crystal, method, remark, Schottky barrier height for electrons [eV]
Ta2N (0001)/SrTiO3 (110) interface, ML-r2SCAN+rVV10 with HSE06 band edges, this method failed a lab check, 0.06
Ti3AlC2 (0001)/Zn2SnO4 (101) [spinel (111)] interface, ML-r2SCAN+rVV10 with HSE06 band edges, this method failed a lab check, -0.43